Estimated by a model fitted to DFT

## θ-Al₂O₃, complex of aluminum-site calcium and cobalt in an interstitial position (Ca_Al–Coᵢ)
ML-estimated HSE results
remark: shallow levels aren't counted
(2+/+) defect level below the bottom of the conduction band: 6.42 eV

## bixbyite In2O3 (space group Ia-3), Be on In's site next to interstitial Fe
ML-HSE results
remark: shallow levels aren't counted
(3+/2+) defect level below the bottom of the conduction band: 2.05 eV

## anatase TiO₂, complex of titanium-site strontium and a native oxygen interstitial (Sr_Ti–Oᵢ)
estimated HSE results
remark: shallow levels aren't counted
(2−/4−) defect level below the bottom of the conduction band: 0.71 eV

## beta-Si₃N₄, complex of silicon-site tin and silicon-site titanium (Sn_Si–Ti_Si)
estimated HSE results
remark: shallow levels aren't counted
(2−/3−) defect level below the bottom of the conduction band: 1.15 eV

## orthorhombic Si₂N₂O (space group Cmc2₁), complex of silicon-site germanium and oxygen on the nitrogen site (Ge_Si–O_N)
ML-HSE results
remark: shallow levels aren't counted
(+/−) defect level below the bottom of the conduction band: 3.24 eV

## cubic GaSb, complex of gallium-site calcium and gallium-site cadmium (Ca_Ga–Cd_Ga)
estimated HSE results
remark: shallow levels aren't counted
(−/2−) defect level below the bottom of the conduction band: 0.54 eV

## 2H-WSe₂, complex of selenium-site oxygen and tungsten-site tin (O_Se–Sn_W)
estimated HSE results
remark: shallow levels aren't counted
(0/−) defect level below the bottom of the conduction band: 1.16 eV

## monoclinic HfO2 (space group P21/c), Se on O's site next to Si on Hf's site
ML-estimated HSE results
remark: shallow levels aren't counted
(8+/6+) defect level below the bottom of the conduction band: 5.38 eV

## 4H-SiC (space group P6₃mc), complex of carbon-site gallium and a missing carbon atom (Ga_C–V_C)
surrogate HSE results
remark: shallow levels aren't counted
(−/2−) defect level below the bottom of the conduction band: 0.05 eV

## w-AlN, complex of aluminum-site scandium and lithium in an interstitial position (Sc_Al–Liᵢ)
ML-estimated HSE results
remark: shallow levels aren't counted
(+/−) defect level below the bottom of the conduction band: 0.42 eV

## zinc-blende GaAs, complex of a missing gallium atom and fluorine in an interstitial position (V_Ga–Fᵢ)
ML-HSE results
remark: shallow levels aren't counted
(−/2−) defect level below the bottom of the conduction band: 0.78 eV

## cubic BAs (space group F-43m), O on As's site next to Ti on B's site
surrogate HSE results
remark: shallow levels aren't counted
(+/0) defect level below the bottom of the conduction band: 1.33 eV

## zinc-blende CdTe (space group F4̄3m), complex of cadmium-site germanium and cadmium-site magnesium (Ge_Cd–Mg_Cd)
estimated HSE results
remark: shallow levels aren't counted
(2+/0) defect level below the bottom of the conduction band: 0.67 eV

## bromellite (BeO), complex of oxygen-site sulfur and a missing beryllium atom (S_O–V_Be)
ML-estimated HSE results
remark: shallow levels aren't counted
(0/−) defect level below the bottom of the conduction band: 6 eV

## β-Ga₂O₃ (space group C2/m), complex of gallium-site indium and gallium-site lithium (In_Ga–Li_Ga)
ML-estimated HSE results
remark: shallow levels aren't counted
(−/2−) defect level below the bottom of the conduction band: 2.55 eV

## Si-I, complex of chromium in an interstitial position and nitrogen in an interstitial position (Crᵢ–Nᵢ)
ML-predicted HSE results
remark: shallow levels aren't counted
(+/0) defect level below the bottom of the conduction band: 0.72 eV

## zinc-blende Si₀.₅Ge₀.₅, complex of silicon-site boron and germanium-site zinc (B_Si–Zn_Ge), ordered alloy structure
surrogate HSE results
remark: shallow levels aren't counted
(−/2−) defect level below the bottom of the conduction band: 0.9 eV

## wurtzite ZnO (space group P6₃mc), complex of zinc-site potassium and vanadium in an interstitial position
surrogate HSE results
remark: shallow levels aren't counted
(+/0) defect level below the bottom of the conduction band: 0.14 eV

## monoclinic InGaZnO₄ (space group P2/m), complex of indium-site barium and gallium-site germanium (Ba_In–Ge_Ga), ordered alloy structure
estimated HSE results
remark: shallow levels aren't counted
(+/0) defect level below the bottom of the conduction band: 2.48 eV

## monoclinic ordered Hf₀.₅Zr₀.₅O₂ (space group Pc), complex of hafnium-site germanium and a missing oxygen atom (Ge_Hf–V_O), ordered alloy structure
ML-HSE results
remark: shallow levels aren't counted
(−/2−) defect level below the bottom of the conduction band: 1.12 eV

## fluorite CaF₂, complex of fluorine-site phosphorus and a missing fluorine atom (P_F–V_F)
ML-estimated HSE results
remark: shallow levels aren't counted
(+/0) defect level below the bottom of the conduction band: 4.93 eV

## tetragonal HfSiO₄ (space group I4₁/amd), complex of silicon-site iron and carbon in an interstitial position (Fe_Si–Cᵢ)
estimated HSE results
remark: shallow levels aren't counted
(3+/2+) defect level below the bottom of the conduction band: 4.59 eV

## zinc-blende InP (space group F-43m), Te on P's site next to interstitial Mn
estimated HSE results
remark: shallow levels aren't counted
(3+/2+) defect level below the bottom of the conduction band: 1.29 eV

## zinc-blende ZnSe, complex of manganese in an interstitial position and sodium in an interstitial position (Mnᵢ–Naᵢ)
ML-estimated HSE results
remark: shallow levels aren't counted
(2+/+) defect level below the bottom of the conduction band: 0.89 eV

## sphalerite ZnTe, complex of zinc-site phosphorus and vanadium in an interstitial position
ML-predicted HSE results
remark: shallow levels aren't counted
(2+/+) defect level below the bottom of the conduction band: 1.64 eV

## h-BN (space group P63/mmc), Sb on B's site next to interstitial Na
ML-HSE results
remark: shallow levels aren't counted
(0/−) defect level below the bottom of the conduction band: 1.63 eV

## CuAu-type In₀.₅Ga₀.₅As, complex of indium-site rhenium and arsenic-site tellurium (Re_In–Te_As), ordered alloy structure
surrogate HSE results
remark: shallow levels aren't counted
(2+/+) defect level below the bottom of the conduction band: 0.51 eV

## monoclinic ZrO₂ (space group P2₁/c), complex of oxygen-site tellurium and zirconium-site titanium (Te_O–Ti_Zr)
ML-HSE results
remark: shallow levels aren't counted
(−/2−) defect level below the bottom of the conduction band: 0.15 eV

## A-La₂O₃, complex of lanthanum-site sodium and lanthanum-site tantalum (Na_La–Ta_La)
ML-HSE results
remark: shallow levels aren't counted
(2−/4−) defect level below the bottom of the conduction band: 0.07 eV